ScIr on InGaP2(001); ML-r2SCAN with HSE06 band edges (remark: this method failed a lab check); n-type Schottky barrier: 0.62 eV
TaC on 3C-SiC(110); ML-r2SCAN with HSE06 band edges (remark: this method failed a lab check); n-type Schottky barrier: 0.40 eV